Values estimated by a neural network for materials that may not exist.

According to ML-HSE06, La3ZrBeSi2Br3O10 (P3m1) has an electronic part of the relative permittivity (ε_el) of 3.60.
At the ML-r2SCAN level, the amorphous SiO2/HfO2 interface modified by an oxide layer of 50 at.% Po and 50 at.% Mo on a cation basis (remark: a learned potential made the glass; this method failed a lab check; the HfO2 is largely crystalline) shows a threshold voltage shift of -0.810 V.